Task: estimate the ML-HSE06 + spin-orbit coupling result for the Al$_{0.25}$Ga$_{0.75}$As$_{0.625}$P$_{0.375}$/Al$_{0.6875}$In$_{0.3125}$As heterojunction, coherently strained to (001)-oriented ZnSe.
Answer: predicted band gap E$_{g}$ of Al$_{0.25}$Ga$_{0.75}$As$_{0.625}$P$_{0.375}$ 1.9 eV

Task: estimate the ML-r²SCAN+rVV10 result for Ba2MgAu in Cmmm.
Answer: cohesive energy 2.9 eV atom⁻¹

Q: What does ML-DFT (r2SCAN) give for PtY$_{2}$ in I4/mmm, no. 139?
A: The spectral width of the hyperbolic regime is 0.00 eV.

Task: estimate the ML-DFT (r2SCAN) result for ZnPt$_{2}$Ba$_{3}$ in Pnma, no. 62.
Answer: Poisson's ratio 0.33